Estimates, from a fitted model

# ML-estimated band gap [eV]; ML-estimated static relative permittivity; ML-estimated incompressibility [GPa]
Zn2AlCuSe4 is 2.37, 8.9, 68
Zr2CuAsS6 is 1.43, 20.8, 45.9
MgP2O6 is 8.50, 5.6, 76
Cs0.97Ag0.03BO2 is 4.48, 6.3, 29.7
FeSb0.97Bi0.03Se is 0.24, 34.4, 100
SrAsNO2 is 3.69, 9.9, 61
Ba3ErRhO6 is 2.32, 15.3, 113
PN0.9604Zn0.0196 is 2.83, 8.6, 52
Ti0.08Sn0.92O2 is 3.91, 14.9, 209
Cd0.04In0.95P0.96Te0.05 is 1.36, 13.0, 67
O2BaGe is 3.00, 14.1, 57
CsZr0.4W1.6O6 is 3.52, 24.4, 67
Ta2Sb2PbO9 [Cmc21] is 3.46, 120, 82
K3Nb2CuS12 is 1.78, 8.7, 22.1
K3Au1.2Sb0.8Br9 is 1.88, 9.4, 14.1
Al0.23Mn0.77N is 1.16, 18.4, 162
Sb2Te2.97S0.03 is 0.27, 209, 35.4
K2TiGeO5 is 4.05, 9.7, 66
In2CuAgTe4 is 0.91, 11.7, 38.1
AgGaGe2S6 is 2.82, 9.2, 35.2
SbBrO is 2.99, 29.3, 25.0
Ba3Ga2I2O5 is 4.16, 9.9, 48.4
NaGa3S5 is 3.52, 9.0, 32.7
GaSbS4 is 2.53, 10.9, 20.9
Sm2Mn3Ge3Te4O23 is 2.97, 11.9, 114
Li2B0.6In1.4Se5 is 2.19, 9.9, 27.1
KTa3(SeO6)2 is 3.98, 29.7, 62
Nb2CuAg3Se12 is 1.10, 11.8, 34.6
FeMnS3 is 1.03, 14.8, 59
DyIO4 [I4_1/amd] is 4.09, 11.0, 84
Mg0.2Ni0.8O is 3.91, 11.0, 183
Fe1.91Cr0.09O3 is 2.12, 22.4, 206